Estimated by a model fitted to DFT

* HfO2 [Pca21], Lu on Hf's site next to Sn on Hf's site: surrogate HSE06 Eb (neutral pair from neutral constituents, > 0 is attractive) 0.14 eV
* beta-Ga2O3, complex formed by Hf incorporated on the Ga sublattice and C incorporated on the Ga sublattice (Hf_Ga–C_Ga): ML-estimated HSE06 Eb (EF = Ev + Eg/2, > 0 is attractive) 0.06 eV